Approximate values: calculated results with some random noise added.

Based on approximate r2SCAN (VASP, relaxed), the impurity segregation energy from the bulk for the B impurity occupying Si site 1 in atomic plane 1 of an amorphous Ti<sub>0.50</sub>(Si,Ge)0.50 contact to Si<sub>0.5</sub>Ge<sub>0.5</sub> (sample 1, neighbouring atoms: 1 Ti, 1 Ge and 3 Si) is estimated at -0.63 eV.
Approximate r2SCAN+rVV10 with HSE06 band edges puts the conduction band step from RbSmS<sub>2</sub> to LaSeF for LaSeF (0001)/RbSmS<sub>2</sub> (0001) (remark: 4f levels left out) at about 0.04 eV.
Our approximate r2SCAN meta-GGA estimate of the migration energy for two-dimensional diffusion in the (0 0 1) plane for V<sub>Ti</sub>-mediated W<sub>Ti</sub> diffusion in hcp Ti is 0.16 eV.
If you need the interfacial segregation energy (Ge bulk reference) for Se_Ge at the GaAs/Ge(001) heterointerface (1.55×10¹⁴ per cm²), approximate HSE06 hybrid DFT gives about -0.47 eV.
The valence band step from BN to Mo<sub>0.5</sub>W<sub>0.5</sub>S<sub>2</sub> for BN on Mo0.5W0.5S2 (remark: this method failed a lab check: barrier for holes), according to approximate r2SCAN+rVV10 with HSE06 band edges, is 0.07 eV.
When the Hf<sub>In</sub>–V<sub>O</sub> center in cubic In<sub>2</sub>O<sub>3</sub> is treated with approximate r2SCAN meta-GGA, the E(d = 4.98 Å) − E(nearest pair) for q = +3 (lowest found) is -0.38 eV.
With approximate HSE06+SOC, the electron Schottky barrier shift Δφ<sub>Bn</sub> for substitutional B on Si site 4 of plane 5, with 4 Si nearest neighbors, in sample 4 of an amorphous Ti<sub>0.33</sub>Si<sub>0.67</sub> contact to Si is about 1.33 eV.
The approximate r2SCAN meta-GGA data give the vacancy formation energy E<sub>f</sub> for V<sub>Rh</sub>-mediated Zn<sub>Rh</sub> diffusion in fcc Rh as 1.5 eV.
Next is CrSBr (001)/CaMgC<sub>2</sub>O<sub>6</sub> (10-11), where approximate r2SCAN+rVV10 with HSE06 band edges puts the conduction band step from CaMgC<sub>2</sub>O<sub>6</sub> to CrSBr at about -5.0 eV.
[approximate HSE06 hybrid DFT] The trap level E<sub>t</sub> − E<sub>v</sub> (+1/-1) for the O<sub>N</sub> defect in beta-Si<sub>3</sub>N<sub>4</sub> (P6<sub>3</sub>/m) (remark: the host may rearrange around O_N(-1)) is 3.79 eV.
In approximate r2SCAN meta-GGA, the segregation energy per defect associated with the N-doped W Σ3(112) grain boundary (interstitial site 1) is about -1.94 eV.
